Compound, Space group, Case, Theory, Remark, Result
AlRu/SiO2 gate stack, -, -, ML-DFT (r2SCAN), a learned potential made the glass, unrelaxed W_sep 0.94 J/m^2
monoclinic NiTe8Pd4Pt, C2/m, -, ML-DFT (r2SCAN), -, B_0 75 GPa
non-crystalline 57.3Al2O3·24.5P2O5·18.2SrO, -, -, ML-r²SCAN+rVV10, a learned potential made the glass, E_form -3.04 eV atom⁻¹
"interface of In0.5Ga0.5As with In0.4375Al0.5625As, pseudomorphic on In0.25Al0.75As(001)", -, -, ML-HSE06 with spin–orbit coupling, this method failed a lab check, conduction band offset of In0.4375Al0.5625As with respect to In0.5Ga0.5As 0.58 eV
monolayer antimonene/Sc (0001) interface, -, -, ML-r²SCAN+rVV10, -, unrelaxed work of adhesion 3.53 J/m^2
tetragonal K2Sc2Mn10Al3Ge8, P4/nmm, "neutral missing germanium atom, Ge-rich growth conditions", ML-DFT (r2SCAN), -, formation enthalpy 2.12 eV
rhombohedral Li3Ti3Ta2Co5Ge5, R3m, (11-20) surface plane, ML-DFT (r2SCAN), -, surface formation energy 2.20 J/m^2
H-terminated diamond (111) contacted by NbIr3, -, -, ML-r²SCAN with HSE06 band edges, this method failed a lab check, φ_Bn 4.55 eV
non-crystalline Ga14As11Sb23Se52, -, -, ML-r²SCAN+D3, a learned potential made the glass, predicted E_gap (excl. tail states) 1.53 eV
rhombohedral Ba2AuO2F, R-3m, -, ML-DFT (r2SCAN), -, shear modulus μ 12.1 GPa
non-crystalline Ge7As25Sb34Se34, -, -, ML-r²SCAN+rVV10, a learned potential made the glass, E_form -0.03 eV atom⁻¹
"interface of KTa0.75Sb0.25O3 with CaZrO3, pseudomorphic on YGaO3(001)", -, -, an ML model of a dielectric-dependent hybrid with spin–orbit coupling, this method failed a lab check, valence band offset of KTa0.75Sb0.25O3 with respect to CaZrO3 -0.23 eV
BaHg2O3, Immm, -, ML-DFT (PBEsol), -, intrinsic resistivity at 300 K 53 μΩ cm
hexagonal La7Si3, P63mc, -, ML-DFT (r2SCAN), -, shear modulus μ 20.8 GPa
4H-SiC channel with a Ti0.9La0.1O1.95 dielectric, -, -, ML-r²SCAN with hybrid band edges, a learned potential made the glass; this method failed a lab check, conduction band discontinuity (Ti0.9La0.1O1.95 relative to 4H-SiC) -0.40 eV
tetragonal ScHfZr4Ge4, P4/m, (110) surface plane, ML-DFT (r2SCAN), -, r²SCAN ΔE_ads(H) -1.18 eV
PbZr0.25Ti0.75O3/KNbO3 on KTaO3(001), -, -, an ML model of a dielectric-dependent hybrid with spin–orbit coupling, this method failed a lab check, conduction band offset of KNbO3 with respect to PbZr0.25Ti0.75O3 -0.41 eV
Sr3Os2Si4, C2/m, -, ML-DFT (r2SCAN), -, B_0 70 GPa
orthorhombic Sc6Cu2Ag, Immm, -, ML-DFT (r2SCAN), -, plasma energy ħω_p 1.56 eV
YAsO4, I41/amd, Cr on Y's site, ML-hybrid DFT (HSE06), further charges may be stable, acceptor ionization energy (0/1−) 3.71 eV
rhombohedral Na4B6Sb11, R3, -, ML-DFT (r2SCAN), -, "average LTC at 300 K excluding isotope scattering, from r2SCAN Boltzmann transport calculations 0.44 W/(m K)"
Cu2GaAlSe2S2, C2, N on S's site, ML-r²SCAN with HSE06 band edges, further charges may be stable, acceptor ionization energy (0/1−) 0.48 eV
tetragonal Sm3Si6N11, P4bm, (110) surface plane, ML-DFT (r2SCAN), -, E_ads of NH3 (r2SCAN) -1.53 eV
spinel MgAl2S4, -, "(311) surface plane, from the bulk band edges", ML-DFT (r2SCAN), -, valence band maximum below the vacuum level 7.02 eV